Estimates, from a fitted model

Columns: ML-estimated fundamental band gap [eV]; ML-estimated formation enthalpy [eV atom⁻¹]; ML-estimated Debye temperature [K]; ML-estimated thermal conductivity [W/(m K)]; ML-estimated polycrystalline Young's modulus [GPa]
Cd0.75Lu1.029In1.071Ag0.2Te4: 1.01 -0.77 159 0.69 39.8
potassium yttrium selenide KYSe4: 1.78 -1.34 221 1.3 47.3
zinc thallium sulfide ZnTl2S4: 1.70 -0.43 183 0.8 39.3
ScGe2Se6: 1.53 -0.73 194 1.9 35.7
Cs2Zr3CdSe8: 1.39 -1.46 175 0.66 40.7
sodium cerium samarium oxide NaCe0.97Sm0.03O2: 3.01 -3.09 393 2.7 123
lithium neodymium cadmium selenide LiNdCdSe3: 2.24 -1.49 218 1.2 55
Hg7.5As3.84P0.16Cl6: 1.82 -0.48 136 0.53 29.8
chromium nickel selenide Cr1.84Ni0.2Se3: 0.59 -0.69 279 2.2 88
Na3SeO4F: 5.25 -1.87 351 1.8 48.4
calcium strontium oxide Ca0.5Sr0.5O: 6.12 -3.18 506 8 165
Fe2AgSnAsS7: 1.20 -0.42 257 1.0 55
Cs4K2TeS2: 2.99 -1.28 126 0.60 16.7
Zn0.63Cd0.37Ag2GeS4: 2.38 -0.47 244 0.58 53
orthorhombic europium erbium thallium sulfide EuErTlS3 (Pnma): 1.79 -1.91 215 1.1 70
orthorhombic calcium molybdenum phosphide Ca3MoP4 (Pmn21): 1.18 -0.99 338 3.1 71
I-42d NaLiIn2Se4: 2.60 -0.96 191 2.3 29.8
Ta2Ir2O9: 1.52 -2.01 414 10 239
Cmc21 La0.09Y2.91GaS6: 2.86 -2.02 316 1.7 83
Mg(BiSe3)2: 0.63 -0.50 179 1.0 48.6
In3CoO6: 2.22 -1.77 436 7.0 185
beryllium calcium oxide Be0.14Ca0.86O: 6.64 -3.24 637 7.1 182
orthorhombic cadmium ruthenium oxide CdRuO3 (Pnma): 0.34 -1.22 406 4.0 166
Rb4WBi2SO11: 3.32 -1.89 214 0.72 43.3
RbVHgO3F: 2.65 -2.07 232 0.8 55
La(AlS2)3: 3.21 -1.66 345 1.2 71
Hf0.17Nb0.5N0.5O1.83: 2.75 -2.18 378 2.0 118
trigonal SrCu2SiS4 (P3221): 3.13 -1.09 329 0.9 82
K2LiNbPt2S8: 1.48 -0.91 213 1.5 37.6
cubic copper zinc gallium selenide CuZnGaSe3 (F-43m): 1.85 -0.67 262 2.9 77
BaMgGeSe4: 2.48 -1.28 204 1.0 41.4
Sr5.88Ca0.12Se5S: 3.73 -2.35 265 4.2 73